Estimates from a network trained on simulations (not first-principles results).

With ML-r²SCAN+rVV10 with HSE06 band edges, we obtain for 1L MoTe2 in contact with NbN(100) (remark: this method failed a lab check) an n-type Schottky barrier height of 0.32 eV.

With ML-r²SCAN+rVV10 with HSE06 band edges, we obtain for 1L WSe2 in contact with RuO2(110) (remark: this method failed a lab check) an n-type Schottky barrier height of 1.63 eV.

Calculations on 1L BiOCl in contact with 1T-TaS2 with ML-r²SCAN+rVV10 with HSE06 band edges (remark: this method failed a lab check) yield an n-type Schottky barrier height of 0.62 eV.

Calculations on monolayer PdSe2 on NbSe2 with ML-r²SCAN+rVV10 with HSE06 band edges (remark: this method failed a lab check) yield an n-type Schottky barrier height of 1.71 eV.

Calculations on 1L InSe in contact with Hf(0001) with ML-r²SCAN+rVV10 with HSE06 band edges (remark: this method failed a lab check) yield an n-type Schottky barrier height of 0.98 eV.

Calculations on 1L BiOI in contact with Au(111) with ML-r²SCAN+rVV10 with HSE06 band edges (remark: this method failed a lab check) yield an n-type Schottky barrier height of -0.23 eV.

Calculations on 1L ZrSe2 in contact with Tl(0001) with ML-r²SCAN+rVV10 with HSE06 band edges (remark: this method failed a lab check) yield an n-type Schottky barrier height of 0.21 eV.

Calculations on 1L SnS2 in contact with HfTe2 with ML-r²SCAN+rVV10 with HSE06 band edges (remark: this method failed a lab check) yield an n-type Schottky barrier height of 0.26 eV.